Properties predicted by machine learning for materials that may not exist (not calculations)

ML-r2SCAN+rVV10 run on In14Sb35Se51 glass (remark: a learned potential made the glass) finished: mass density = 5.52 g/cm3